Machine-learning estimates, not calculations

AlNbO4(20-1) covered by Rh(111) | estimated r2SCAN+rVV10 (remark: this method failed a lab check: work of separation) | work of separation: 0.84 J/m²